Estimates for ideal, clean interfaces

Imma BaAg2(011) on F-43m CuI(100)
functional: ML-estimated r2SCAN+rVV10
remark: this method failed a lab check: work of separation
interfacial work of separation: 0.9 J m-2

SrGeTeO$_6$(0001) on Cr$_2$O$_3$(0001)
functional: ML-estimated r2SCAN+rVV10
interfacial work of separation: 1.11 J m-2

Al(100) on SrHCl(001)
functional: ML-estimated r2SCAN+rVV10
remark: this method failed a lab check: work of separation
interfacial work of separation: 0.25 J m-2

F-43m CuCl(110) on Fm-3m Li3Sb(110)
functional: ML-estimated r2SCAN+rVV10
interfacial work of separation: 0.85 J m-2